Estimates from a network trained on simulations for possibly hypothetical materials (not first-principles results):

SrWO4 (space group P4/nbm), Nb_{W}, at the defect's most favorable μ limit | ML-r²SCAN with HSE06 band edges (remark: further charges may be stable) | defect formation energy E^f for a mid-gap Fermi level 0.83 eV